Within ML-r2SCAN meta-GGA, the (101) surface of HfZr3Pt2 (P4mm) is found to have a work function of 3.57 eV.

Within ML-r2SCAN+rVV10, bilayer Nb2Te6I (remark: this method failed a lab check) is found to have a separation energy per unit area of 0.309 J m-2.

Ca5Al2Si2N8 (Pbcn) was studied in ML-r2SCAN meta-GGA, where its isotopically pure average lattice thermal conductivity at 300 K (r2SCAN, BTE) equals 4.5 W/(m·K).

A (110)-oriented surface of YbCu$_4$Ag (F$\bar{4}$3m, No. 216) was studied in ML-r2SCAN meta-GGA, where its work function equals 3.89 eV.

ErMnSi (Pnma, No. 62) was studied in ML-r2SCAN meta-GGA, where its ΔE$_f$ equals -0.67 eV/atom.

ZrMn on amorphous Al2O3 was studied in ML-r2SCAN meta-GGA (remark: a learned potential made the glass; this method failed a lab check), where its effective work function (EWF) equals 3.59 eV.

Fe(110) on SrF2(110) (fluorite structure) was studied in ML-r2SCAN+rVV10 with HSE06 band edges, where its n-type barrier height equals 3.24 eV.

amorphous Al57C37In6 oxide was studied in ML-r2SCAN+rVV10 (remark: a learned potential made the glass), where its Young's modulus (Y) equals 103 GPa.